Values estimated by a neural network for known or invented materials (not simulated directly)

Calculations on YBiAsCl3 in P-3 with ML-r2SCAN+rVV10 yield an electron effective mass of 0.5 mₑ.
Calculations on a (0001)-oriented YMg2Bi2 surface in P-3m1 with ML-r2SCAN+rVV10 yield a surface energy per unit area of 0.5 J m⁻².
Calculations on rhombohedral Bi3Se4(0001)/rhombohedral bismuth telluride (0001) with ML-r2SCAN+rVV10 with HSE06 band edges (remark: this method failed a lab check) yield an n-SBH of -0.5 eV.
With ML-r2SCAN with HSE06 band edges, we obtain for a strontium dopant on a lanthanum site (SrLa) in La3AgSiS7 in P6_3 (growth conditions most conducive to defect formation) (remark: further charges may be stable) a ΔH_f (E_F = E_VBM + E_g/2) of -0.1 eV.